A fitted model's guesses for known or invented materials

Crystal, Theory, Interface dipole [eV]
I222 Ag2BaSnSe4(010) on top of Pnnm InS(010), ML-r2SCAN+rVV10, -0.96
I4/mcm Hf2Si(001) on top of P213 ZrOS(110), ML-r2SCAN+rVV10, 0.26
I-42d MgGeAs2(100) on top of Cmc21 Al4CO4(010), ML-r2SCAN+rVV10, -0.18
"Fd-3m C(111) on top of P4mm BaTiO3(100), coincidence cell 2", ML-r2SCAN+rVV10, 0.89
P6/mmm LaCu2(10-11) on top of P213 RuSi(100), ML-r2SCAN+rVV10, -1.64
P-3m1 SnSe2(0001) on top of I-42m Ag2ZnSnS4(001), ML-r2SCAN+rVV10, 0.24
P42/mnm MnO2(100) on top of P42/n Ag4SiO4(110), ML-r2SCAN+rVV10, 2.16
"Pm-3m BaZrO3(110) on top of Fd-3m Ge(110), coincidence cell 3", ML-r2SCAN+rVV10, -1.64